Machine-learning estimates, not calculations

| Formula | Functional | Work of separation (WoS) [J/m2] |
|---|---|---|
| film of CoPt (100) on IrSi (101) | ML-r2SCAN+rVV10 | 3.73 |
| film of Sc2C (01-11) on Hf2Ge (112) | ML-r2SCAN+rVV10 | 2.4 |